These calculated values have been blurred a little, so none is exact

approximate HSE06 run on 4H-SiC (P63mc), Al on Si's site next to interstitial O finished: charge-state transition level (0/+) referenced to the VBM = 0.14 eV
approximate HSE06 run on monoclinic HfO2 (P21/c), In on Hf's site next to Nb on Hf's site finished: charge-state transition level (0/+) referenced to the VBM = 1.08 eV